1. ruthenium diarsenide (010) with a tantalum diboride (0001) overlayer: ML-r²SCAN+rVV10 (remark: this method failed a lab check) W$_{sep}$ 3.43 J/m²
2. indium niobate (110) with a molybdenum(100) overlayer: ML-r²SCAN+rVV10 (remark: this method failed a lab check) W$_{sep}$ 2.53 J/m²